A fitted model's guesses for known or invented materials (not first-principles results).

ML-DFT (r2SCAN) gives germanium in nickel at 400 K a free energy of solute segregation to grain boundaries of -0.39 eV.

ML-DFT (r2SCAN) predicts that Ho₃YBe₄Si₄ (P3̄m1) (remark: 4f levels left out) has a predicted energy band gap of 0.00 eV.

ML-HSEsol predicts that LaTaO₄ (lanthanum tantalate) (P2₁) (remark: without LO-TO splitting) has a maximum zone-center phonon frequency (no LO-TO splitting) of 887 cm^-1.

ML-r²SCAN+rVV10 with HSE06 band edges predicts that a Ni₃Ge (110) (Pm3̄m) contact on GdTaO₄ (001) (P2/c) (remark: this method failed a lab check; 4f levels left out) has a barrier height ΦBn of 1.51 eV.